Surrogate-model predictions for known or invented materials (not calculations)

Within ML-r2SCAN+rVV10, amorphous B68C32 (at.%, 1.910 g/cc) (remark: a learned potential made the glass; the potential biases the coordination) is found to have a mean coordination number of 4.